formula  symmetry  theory  electronic density of states N(EF) with SO coupling [per eV per atom]
tetragonal Pd5Bi7  I4/m, tetragonal  ML-r²SCAN  0.446